Estimates for ideal, clean interfaces

1. monoclinic InTaO4 (010) with an orthorhombic LiB3O5 (100) overlayer: ML-estimated r2SCAN+rVV10 work of separation 1.04 J/m²
2. tetragonal BaSrTi2O6 (110) [perovskite (100)] with a tetragonal Zr3Te (110) overlayer: ML-estimated r2SCAN+rVV10 (remark: this method failed a lab check: work of separation) work of separation 2.97 J/m²
3. rhombohedral HgIn (01-12) with a hexagonal Mg (0001) overlayer: ML-estimated r2SCAN+rVV10 work of separation 1.28 J/m²
4. cubic HgF2 (110) with a cubic Fe (110) overlayer: ML-estimated r2SCAN+rVV10 (remark: this method failed a lab check: work of separation) work of separation 2.59 J/m²
5. cubic LuPd (110) with a cubic LaZn (110) overlayer: ML-estimated r2SCAN+rVV10 work of separation 1.96 J/m²
6. CaF2-type NiSi2 (111) with a body-centered cubic K (111) overlayer: ML-estimated r2SCAN+rVV10 work of separation 1.09 J/m²
7. interface between Sr (111) and rock salt-structured KCl (110): ML-estimated r2SCAN+rVV10 (remark: this method failed a lab check: a work of adhesion's change between two substrates) work of separation 0.37 J/m²
8. cubic HfW2 (100) with a cubic TmMg (100) overlayer: ML-estimated r2SCAN+rVV10 work of separation 3.98 J/m²
9. trigonal Ti6O (10-10) with a cubic LaZn (110) overlayer: ML-estimated r2SCAN+rVV10 work of separation 2.6 J/m²
10. tetragonal CuGaS2 (110) with a monoclinic ZrSe3 (001) overlayer: ML-estimated r2SCAN+rVV10 work of separation 0.39 J/m²
11. L12 Ni3Si (110) with a tetragonal FeNi (001) overlayer: ML-estimated r2SCAN+rVV10 work of separation 4.91 J/m²
12. I-42d CuGaSe2(103) on I4/mmm Ba2ZnN2(110): ML-estimated r2SCAN+rVV10 work of separation 0.96 J/m²
13. interface between Pb (111) and anti-anatase-structured Mo2N (101): ML-estimated r2SCAN+rVV10 (remark: this method has passed no lab check, and failed one on pairs that react) work of separation 1.7 J/m²
14. Fd-3m LaRu2(100) on P21/c Pd7Se2(001): ML-estimated r2SCAN+rVV10 work of separation 3.93 J/m²
15. rhombohedral KLaS2 (10-14) with a hexagonal MoTe2 (0001) overlayer: ML-estimated r2SCAN+rVV10 work of separation 0.34 J/m²
16. cubic Co2MnSi (111) with a hexagonal TaSi2 (0001) overlayer: ML-estimated r2SCAN+rVV10 work of separation 4.54 J/m²
17. Pm-3m ThRh3(110) on C2/c Ba2ZnO3(010): ML-estimated r2SCAN+rVV10 (remark: this method failed a lab check: work of separation) work of separation 1.28 J/m²
18. cubic YPd3 (111) with a tetragonal Sn (100) overlayer: ML-estimated r2SCAN+rVV10 work of separation 2.33 J/m²
19. rhombohedral RbDyO2 (10-14) with an orthorhombic SrSi6N8 (010) overlayer: ML-estimated r2SCAN+rVV10 work of separation 1.38 J/m²
20. orthorhombic NbB (010) with a CaF2-type NiSi2 (111) overlayer: ML-estimated r2SCAN+rVV10 work of separation 4.18 J/m²
21. P63/mcm Sc5Ge3(0001) on C2/m TiO(001): ML-estimated r2SCAN+rVV10 work of separation 2.53 J/m²
22. tetragonal SrNb4O6 (001) with a hexagonal Co (0001) overlayer: ML-estimated r2SCAN+rVV10 work of separation 1.66 J/m²
23. orthorhombic SrHfO3 (010) with an α-Ta (110) overlayer: ML-estimated r2SCAN+rVV10 (remark: this method failed a lab check: work of separation) work of separation 1.84 J/m²
24. interface between Be (0001) and MnP-structured PtSi (011): ML-estimated r2SCAN+rVV10 (remark: this method has passed no lab check, and failed one on pairs that react) work of separation 2.13 J/m²